Output of a DFT surrogate for possibly hypothetical materials (not first-principles results):

a-Se34As25Ge22S19 | ML-r2SCAN+rVV10 (remark: a learned potential made the glass) | formation energy -0.13 eV/atom
a-B–H (60 at.% B and 40 at.% H, 2.033 g/cc) | ML-r2SCAN+rVV10 (remark: a learned potential made the glass) | formation energy 0.12 eV/atom
amorphous As13Te48S21Se18 | ML-r2SCAN+rVV10 (remark: a learned potential made the glass) | formation energy 0.08 eV/atom
a-Al2O3-SnO2-In2O3 (21.4 mol% SnO2 and 5.4 mol% In2O3, balance Al2O3) | ML-r2SCAN+rVV10 (remark: a learned potential made the glass) | formation energy -2.90 eV/atom
a-Al2O3-P2O5-MgO-SiO2 (21.8 mol% MgO, 11.8 mol% P2O5 and 10.1 mol% SiO2, balance Al2O3) | ML-r2SCAN+rVV10 (remark: a learned potential made the glass) | formation energy -3.06 eV/atom
a-SnO2-SiO2-ZnO-Ga2O3 (27.7 mol% SiO2, 14.9 mol% ZnO and 6.4 mol% Ga2O3, balance SnO2) | ML-r2SCAN+rVV10 (remark: a learned potential made the glass) | formation energy -2.06 eV/atom
amorphous Ge34Ga18Te48 | ML-r2SCAN+rVV10 (remark: a learned potential made the glass) | formation energy -0.06 eV/atom
amorphous Nb60Al40 at 2.318 g/cm³ | ML-r2SCAN+rVV10 (remark: a learned potential made the glass) | formation energy -0.01 eV/atom